Calculated results with some random noise added

wurtzite AlN, complex of interstitial H and a N interstitial | approximate HSE06 | neutral complex dissociation energy 3.79 eV
4H-SiC, complex of a Si_C substitution and interstitial O | approximate HSE06 | binding energy (positive if they attract) (Fermi level at the conduction band's bottom) -0.14 eV
monoclinic HfO2 in P21/c, Ta at a Hf site beside Mg on the Hf site | approximate HSE06 | binding energy of the pair in charge state -3 -0.37 eV